formula & symmetry & method & static dielectric constant \\
\hline
CuCo$_3$Al$_9$TiO$_{21}$ & Pm & ML-DFT (r2SCAN) & 12.1 \\
Y14Mg7RuSe14O17 & Pc & ML-DFT (r2SCAN) & 19.5 \\
Si$_6$WO$_{13}$ & P2$_1$ & ML-r2SCAN+rVV10 & 5.05 \\
BP3O9 & C2221 & ML-DFT (r2SCAN) & 4.84 \\